monoclinic Ru2Y5 (space group #15), neutral ruthenium vacancy, Ru-rich | ML-r2SCAN | formation energy E_f: 1.59 eV
Mg2Pd6Te (space group P-62m), neutral Te vacancy, Te-rich | ML-r2SCAN | formation energy E_f: 2.24 eV
rhombohedral ScSiTe3 (space group #148), neutral tellurium vacancy, Te-rich | ML-r2SCAN | formation energy E_f: 2.46 eV
tetragonal CIn2La4 (space group #141), neutral carbon vacancy, C-rich | ML-r2SCAN | formation energy E_f: 0.73 eV
tetragonal KLiS (space group #129), neutral lithium vacancy, Li-rich | ML-r2SCAN | formation energy E_f: 3.47 eV
tetragonal GeIrO4 (space group #109), neutral germanium vacancy, Ge-rich | ML-r2SCAN | formation energy E_f: 6.54 eV
Rh2Si (space group Fm-3m), neutral Rh vacancy, Rh-rich | ML-r2SCAN | formation energy E_f: 1.64 eV
Se5Pd7 (space group C2/m), neutral Se vacancy, Se-rich | ML-r2SCAN | formation energy E_f: 1.72 eV
cubic FePdZr (space group #216), neutral iron vacancy, Fe-rich | ML-r2SCAN | formation energy E_f: 0.99 eV
orthorhombic Ba2GePPd4 (space group #62), neutral barium vacancy, Ba-rich | ML-r2SCAN | formation energy E_f: 3.30 eV
tetragonal Hf2Rh (space group #139), neutral hafnium vacancy, Hf-rich | ML-r2SCAN | formation energy E_f: 2.96 eV
BaRuRhGe2 (space group I-4m2), neutral Ru vacancy, Ru-rich | ML-r2SCAN | formation energy E_f: 1.58 eV
tetragonal Ag3GeTe4 (space group #121), neutral tellurium vacancy, Te-rich | ML-r2SCAN+rVV10 | formation energy E_f: 1.10 eV
orthorhombic SiTa2Ti3 (space group #47), neutral titanium vacancy, Ti-rich | ML-r2SCAN | formation energy E_f: 2.01 eV
cubic Gd3NbO7 (space group #217), neutral gadolinium vacancy, Gd-rich | ML-r2SCAN | formation energy E_f: 12.81 eV
tetragonal CoO6Sc5 (space group #125), neutral oxygen vacancy, O-rich | ML-r2SCAN | formation energy E_f: 6.24 eV